Surrogate-model predictions

We ran ML-predicted r2SCAN+rVV10 on copper(111)/LaMg(100) and found that its separation work is 2.46 J/m².
When Hf<sub>3</sub>Si<sub>2</sub>(111)/MgPd(100) is calculated with ML-predicted r2SCAN+rVV10, the separation work is 3.71 J/m².
When praseodymium oxybromide (001)/palladium(II) selenide (001) is calculated with ML-predicted r2SCAN+rVV10, the separation work is 0.38 J/m².
When Sr<sub>3</sub>GaN<sub>3</sub>(0001)/lithium selenide (111) is calculated with ML-predicted r2SCAN+rVV10, the separation work is 1.19 J/m².
We ran ML-predicted r2SCAN+rVV10 on C2/m TaSb2(20-1) on I4/mcm Mo5Si3(101) and found that its separation work is 2.37 J/m².
We ran ML-predicted r2SCAN+rVV10 on cubic niobium nitride (100)/zinc aluminum selenide (100) (remark: this method failed a lab check: work of separation) and found that its separation work is 0.61 J/m².
We ran ML-predicted r2SCAN+rVV10 on yttrium diboride (11-20)/iron(110) and found that its separation work is 3.4 J/m².
When YGe<sub>3</sub>(001)/t-HfO<sub>2</sub>(100) is calculated with ML-predicted r2SCAN+rVV10 (remark: this method failed a lab check: work of separation), the separation work is 1.06 J/m².